Machine-learning estimates, not calculations

With ML-estimated r²SCAN+rVV10, we obtain for I41/amd YSi2(001) on I-42m Cu2HgGeS4(110) (remark: this method failed a lab check: work of separation) an interfacial work of separation of 1.25 J m⁻².
With ML-estimated r²SCAN+rVV10, we obtain for P6₃/mmc Mg(101̄0)/Pmn2₁ Cu₂CdSiS₄(010) (remark: this method failed a lab check: work of separation) an interfacial work of separation of 0.67 J m⁻².
Calculations on I4/mcm Zr2Si(101) on P63/mmc Ta3AlC2(0001) with ML-estimated r²SCAN+rVV10 yield an interfacial work of separation of 4.03 J m⁻².
With ML-estimated r²SCAN+rVV10, we obtain for P6₃/mmc Ho(0001)/I4/mcm Ni₂B(101) an interfacial work of separation of 4.18 J m⁻².
With ML-estimated r²SCAN+rVV10, we obtain for Pnma GdAlO₃(110)/P6₃/mmc LiNbO₂(0001) an interfacial work of separation of 1.72 J m⁻².
With ML-estimated r²SCAN+rVV10, we obtain for P6₃/mmc Zn(0001)/R3m KBrO₃(112̄0) (remark: this method failed a lab check: work of separation) an interfacial work of separation of 0.61 J m⁻².
Calculations on F4̄3m ScAuSn(110)/Fddd Ag₂SO₄(011) with ML-estimated r²SCAN+rVV10 yield an interfacial work of separation of 1.74 J m⁻².
Calculations on Pnma Cr₃C(010)/Fm3̄m Ag(111) with ML-estimated r²SCAN+rVV10 yield an interfacial work of separation of 3.38 J m⁻².
With ML-estimated r²SCAN+rVV10, we obtain for P-6m2 LiPd(0001) on P43212 ZnP2(001) (remark: this method failed a lab check: work of separation) an interfacial work of separation of 1.64 J m⁻².
Calculations on P4/nmm LaSF(001)/Pnma Sr₃SiO(100) with ML-estimated r²SCAN+rVV10 yield an interfacial work of separation of 0.77 J m⁻².
Calculations on Pnma SrNbO3(101) on P63/mmc Be(0001) with ML-estimated r²SCAN+rVV10 yield an interfacial work of separation of 1.87 J m⁻².
Calculations on P6₃/mmc Ti₂AlN(0001)/I4/mmm WSi₂(110) with ML-estimated r²SCAN+rVV10 yield an interfacial work of separation of 5.23 J m⁻².
With ML-estimated r²SCAN+rVV10, we obtain for P3̄m1 BaMg₂Sb₂(0001)/C2/c Y₂SiO₅(111̄) an interfacial work of separation of 1.19 J m⁻².
With ML-estimated r²SCAN+rVV10, we obtain for P6₃/mmc Nb₂AlC(0001)/Fm3̄m Pd(111) an interfacial work of separation of 5.51 J m⁻².
Calculations on P1̄ Nb₂Se₉(001)/Fdd2 Sr₃As₄(110) with ML-estimated r²SCAN+rVV10 yield an interfacial work of separation of 0.69 J m⁻².
With ML-estimated r²SCAN+rVV10, we obtain for Fm-3m Pt(100) on C2/m Nb6C5(11-1) an interfacial work of separation of 4.71 J m⁻².
Calculations on P3̄m1 HfTe₂(0001)/Fm3̄m KH(110) with ML-estimated r²SCAN+rVV10 (remark: this method failed a lab check: work of separation) yield an interfacial work of separation of 0.3 J m⁻².
Calculations on P3̄m1 Sb₂Te(0001)/P6̄m2 TaN(101̄1) with ML-estimated r²SCAN+rVV10 yield an interfacial work of separation of 2.52 J m⁻².
With ML-estimated r²SCAN+rVV10, we obtain for P6₃/m Nb₃Se₄(101̄0)/I4/mmm Pt₂Si(112) an interfacial work of separation of 1.63 J m⁻².
Calculations on C2/c CaAl₄O₇(110)/F4̄3m GaAs(100) with ML-estimated r²SCAN+rVV10 yield an interfacial work of separation of 1.16 J m⁻².
Calculations on I4/mmm TiAl₃(001)/Fm3̄m Rh(110) with ML-estimated r²SCAN+rVV10 yield an interfacial work of separation of 5.2 J m⁻².
With ML-estimated r²SCAN+rVV10, we obtain for Pm3̄m NiAl(110)/Pm3̄m LaPd₃(100) an interfacial work of separation of 3.44 J m⁻².
With ML-estimated r²SCAN+rVV10, we obtain for F4̄3m NiMnSb(100)/Fm3̄m Pt(111) an interfacial work of separation of 3.8 J m⁻².
Calculations on P6/mmm ZrB₂(101̄1)/F4̄3m InSb(111)A with ML-estimated r²SCAN+rVV10 (remark: this method failed a lab check: work of separation) yield an interfacial work of separation of 1.72 J m⁻².